Predictions of a model fitted to DFT (not simulated directly)

We ran ML-r²SCAN+rVV10 shifted to the HSE06 gap on SnBe4CaO7 (P6_3mc) and found that its direct absorption coefficient at 589 nm is 0 per μm. We ran ML-r²SCAN+rVV10 shifted to the HSE06 gap on Si11H15N5O3 (P-1) and found that its direct absorption coefficient at 589 nm is 0 per μm. When NaAlP2S6 (C2) is calculated with ML-r²SCAN+rVV10 shifted to the HSE06 gap, the direct absorption coefficient at 589 nm is 0 per μm. When In2CdSe2S2 (F-43m) is calculated with ML-r²SCAN shifted to the HSE06 gap, the direct absorption coefficient at 589 nm is 2 per μm. We ran ML-r²SCAN shifted to the HSE06 gap on PdAgK2F6 (Pm) and found that its direct absorption coefficient at 589 nm is 27 per μm. We ran ML-r²SCAN+U shifted to the HSE06 gap on Bi3Y7O10Cl10 (Pm) and found that its direct absorption coefficient at 589 nm is 0 per μm. When Li3GdZrCl10 (I4/mmm) is calculated with ML-r²SCAN shifted to the HSE06 gap, the direct absorption coefficient at 589 nm is 0 per μm. When CdMg2Se3 (Cc) is calculated with ML-r²SCAN+rVV10 shifted to the HSE06 gap, the direct absorption coefficient at 589 nm is 0 per μm. When HfAu2RbCsTe4 (P2) is calculated with ML-r²SCAN+rVV10 shifted to the HSE06 gap, the direct absorption coefficient at 589 nm is 0 per μm. When CsCrN6H18F4O8 (R-3) is calculated with ML-r²SCAN+U+rVV10 shifted to the HSE06 gap, the direct absorption coefficient at 589 nm is 0 per μm. We ran ML-r²SCAN shifted to the HSE06 gap on MnSr3Si2 (P2_1/c) and found that its direct absorption coefficient at 589 nm is 40 per μm. When Co2Mn2KP3O12 (P2/c) is calculated with ML-r²SCAN shifted to the HSE06 gap, the direct absorption coefficient at 589 nm is 0 per μm. When N12H20O4 (P2_1) is calculated with ML-r²SCAN+rVV10 shifted to the HSE06 gap, the direct absorption coefficient at 589 nm is 0 per μm. We ran ML-r²SCAN+rVV10 shifted to the HSE06 gap on Mo2Rb2O7 (C2/m) and found that its direct absorption coefficient at 589 nm is 0 per μm. We ran ML-r²SCAN+rVV10 shifted to the HSE06 gap on TlSO2F (P2_1/m) and found that its direct absorption coefficient at 589 nm is 0 per μm. We ran ML-r²SCAN+rVV10 shifted to the HSE06 gap on LiHBrCl (Cm) and found that its direct absorption coefficient at 589 nm is 0 per μm. We ran ML-r²SCAN shifted to the HSE06 gap on La2YRuO6 (P21/c) and found that its direct absorption coefficient at 589 nm is 1 per μm. We ran ML-r²SCAN+rVV10 shifted to the HSE06 gap on TcRb2O4Br2 (C2/m) and found that its direct absorption coefficient at 589 nm is 0 per μm. We ran ML-r²SCAN+rVV10 shifted to the HSE06 gap on Na5Te3H5Se2 (C2) and found that its direct absorption coefficient at 589 nm is 0 per μm. When C15H12N2O4Te (P-1) is calculated with ML-r²SCAN+rVV10 shifted to the HSE06 gap, the direct absorption coefficient at 589 nm is 0 per μm. We ran ML-r²SCAN+U shifted to the HSE06 gap on W2Mg2CaSr3O12 (P1) and found that its direct absorption coefficient at 589 nm is 0 per μm. When FrYTe2O8 (P-3) is calculated with ML-r²SCAN shifted to the HSE06 gap, the direct absorption coefficient at 589 nm is 0 per μm. When BaY6Mg2O12 (P-6) is calculated with ML-r²SCAN shifted to the HSE06 gap with spin–orbit coupling, the direct absorption coefficient at 589 nm is 0 per μm. We ran ML-r²SCAN shifted to the HSE06 gap on Na6Ti2TcMo10O39 (P-421m) and found that its direct absorption coefficient at 589 nm is 0 per μm.